Surrogate-model predictions for real and hypothetical materials.

formula, space group, method, result
CsSr4Hf2IO12, "P-3m1, #164", ML-HSE06, high-frequency dielectric constant 3.35
Si(HSO3)2·2H2O, "P2_1/c, #14", ML-HSE06, high-frequency dielectric constant 2.38
Rb2TeOF4, "Cmcm, #63", ML-HSE06, high-frequency dielectric constant 2.27
In2GaAlO6, "P-1, #2", ML-HSE06, high-frequency dielectric constant 3.72
RbBaCrF6, P21/c, ML-HSE06, high-frequency dielectric constant 2.24
AgFe2NbO8, "P-1, #2", ML-HSE06, high-frequency dielectric constant 7.32
K4Na2U2Te4O19, "P2_1/c, #14", ML-HSE06, high-frequency dielectric constant 3.57
SrPb3S4, "R-3m, #166", ML-r2SCAN, r2SCAN high-frequency relative permittivity 9.4